Provenance: each value below was estimated by a machine-learned model emulating the named method, and none was calculated or measured. Some random noise has been added.

Evaluating the pairwise binding energy for the W_Si substitutional defect and Bi substituting for Si on neighbouring sites in Si (Fd-3m) (remark: all defects neutral) with ML-predicted HSE06 gives 1.6 eV.
System: Cl at an interstitial site immediately neighbouring interstitial H in silicon; functional: ML-predicted HSE06; pairing energy (isolated neutral defects minus neutral pair, positive if bound): about 1.18 eV.
Based on ML-predicted HSE06, the neutral binding energy (referenced to the two isolated neutral defects, positive if pairing is favoured) for a complex of an extra Pd atom between lattice sites and substitutional Al on the Ge site at nearest-neighbour separation in SiGe, ordered as zinc blende (the real alloy is random) is estimated at 1.5 eV.
The binding energy that ML-predicted HSE06 assigns to Sc occupying one Si site immediately neighbouring Mo substituting for Si in silicon (remark: all defects neutral) is 2.3 eV.
For a single Mn atom replacing Ge directly beside Sr on the Si sublattice in SiGe, ordered as zinc blende (the real alloy is random), the pair binding energy (neutral charge states, negative if unbound) expected from ML-predicted HSE06 is about 1.9 eV.
The ML-predicted HSE06 defect binding energy (pair and separate parts all uncharged, positive means bound) for Sr substituting for Si in the first coordination shell of substitutional Co on the Si site in SiGe, ordered as zinc blende (the real alloy is random) is 0.78 eV.
The short answer is that the ML-predicted HSE06 neutral-state binding energy for one Zn atom in an interstitial position next to one B atom in an interstitial position in SiGe is about 2.0 eV.
Here the trap binding energy (last interstitial only, all species neutral, positive if trapped) for the complex formed when the Pt_i defect joins a dopant-vacancy complex of composition Sn2V in germanium is given by ML-predicted HSE06 as 3.4 eV.
